Surrogate-model predictions for materials that may not exist (not calculations).

ML-r2SCAN, quasi-harmonic to first order gives Hf$_9$Mg$_{12}$Cu$_9$Bi$_6$Sb$_{14}$ in C2/c an average linear CTE at 300 K (r2SCAN) of 12.4 ppm/°C.